Machine-learning estimates, not calculations

formula	space group	case	theory	remark	result
silicon	-	Ga_Si-Ti_Si complex	ML-HSE06	-	binding energy when E_F lies at the valence band's top 0.42 eV
zinc-blende GaAs	F-43m	nearest-neighbour pair of Na at an interstitial site and Si on the Ga sublattice	ML-HSE06	shallow levels aren't counted	transition level below conduction band (+2/0) 0.14 eV
alpha-GaN	-	nearest-neighbor pair of an extra, interstitial oxygen atom and magnesium replacing a gallium atom	ML-estimated HSE06	-	Fermi-level-dependent binding energy at the conduction band's bottom -0.62 eV
zinc-blende GaP	F-43m	nearest-neighbor pair of a selenium atom occupying a phosphorus site and scandium at a gallium site	estimated HSE06	-	binding energy (positive if they attract) (Sc_Ga(0) + Se_P(+1) → Sc_Ga–Se_P(+1)) 0.15 eV
bixbyite In2O3	-	Si on In's site next to interstitial Li	ML-HSE06	-	binding energy, neutral complex from neutral partners 0.1 eV
h-BN	P63/mmc	Li on B's site next to Si on B's site	estimated HSE06	shallow levels aren't counted	ε(0/-1) above the valence band maximum 1.87 eV
Cu2O	Pn-3m	diffusing N interstitials with charge +1, cuprite	ML-r2SCAN	-	migration barrier 0.94 eV
monoclinic HfO2	-	O occupying one Hf site and P on the Hf sublattice side by side	estimated HSE06	shallow levels aren't counted	ε(+2/+1) − E_V 1.27 eV
TiO2	I41/amd	vacancy-assisted Te on O sites (with V_O), q = +2, anatase	ML-predicted HSE06	-	long-range migration barrier 2.4 eV
monoclinic ZrO2	-	F_O-Zn_Zr pair	surrogate HSE06	shallow levels aren't counted	transition level below conduction band (+1/-1) 4.24 eV
wurtzite AlN	P63mc	Sc-on-Al substitution immediately neighbouring one Ta atom in place of a host Al atom	estimated HSE06	shallow levels aren't counted	position of the +2/+1 level above the VBM 3.38 eV
bulk 2H-MoS2	-	Ru on interstitial sites carrying total charge +1	ML-predicted HSE06	-	hopping barrier for long-range diffusion 1.17 eV
α-Al2O3	-	As_O–V_O complex, q = -1	ML-HSE06	-	long-range migration barrier 4.77 eV
fluorite CeO2	-	extra, interstitial H atom beside a Sn_Ce substitution	surrogate HSE06	-	neutral-state association energy 0.66 eV
zinc-blende BAs	-	B-site Li with an adjacent B vacancy carrying total charge +1	ML-HSE06	-	diffusion barrier 3.2 eV
diamond-cubic Ge	Fd-3m	Al on Ge's site next to interstitial Cr	surrogate HSE06	shallow levels aren't counted	transition level above valence band (+1/0) 0.41 eV
zinc-blende ZnS	-	1NN complex of an extra H atom between lattice sites with an interstitial Fe atom	surrogate HSE06	shallow levels aren't counted	thermodynamic charge transition level (0/-1) from the valence band 2.94 eV
zinc-blende ZnTe	-	P on Zn's site next to Si on Zn's site	ML-predicted HSE06	-	binding energy for P_Zn(+1) + Si_Zn(+2) → P_Zn–Si_Zn(+3) -0.35 eV
Hf0.5Zr0.5O2 in hafnia's polar orthorhombic form, with Hf and Zr in alternate (001) planes	-	V_Hf defect and the Mg-on-Hf substitution on neighbouring sites	ML-predicted HSE06	-	binding energy for Mg_Hf(-2) + v_Hf(-2) → Mg_Hf–v_Hf(-4) 0.07 eV
4H-SiC	P63mc	B on C's site next to Bi on Si's site	ML-predicted HSE06	-	binding energy for B_C(0) + Bi_Si(+1) → B_C–Bi_Si(+1) 0.76 eV
LaAlO3	-	interstitial Ta with charge +2, rhombohedral	estimated r2SCAN	-	migration enthalpy 1.76 eV
bulk 2H-WSe2	-	interstitial Ca [+2]	surrogate HSE06	-	migration enthalpy 1.4 eV
ZnO	P63mc	K_Zn–V_Zn complex in the -3 charge state, wurtzite	ML-estimated HSE06	-	migration barrier 1.56 eV
orthorhombic Si2N2O	-	first-neighbour pair formed by a single Zr atom replacing Si and substitutional Mg on the Si site	ML-HSE06	-	binding energy (positive if they attract) (Mg_Si(+1) + Zr_Si(0) → Mg_Si–Zr_Si(+1)) 0.55 eV